Calculated results with some random noise added

Within approximate HSE06, a nearest-neighbor pair of C at an O site and Ba replacing a Hf atom in monoclinic HfO2 is found to have an energy lowering upon pairing, Ba_Hf(-2) + C_O(-2) → Ba_Hf–C_O(-4) of -1.59 eV.